Surrogate-model predictions

Q: What does ML-estimated hybrid DFT (HSE06) give for vacancy-mediated calcium diffusion on the carbon sublattice in 3C-SiC (F$\bar{4}$3m, cubic) (+2 charge state)?
A: The migration barrier is 5.18 eV.